Rough figures, taken from calculations and perturbed at random

- α-Al2O3, gallium on the aluminum site next to gallium at an aluminum site: approximate HSE06 neutral complex dissociation energy -0.12 eV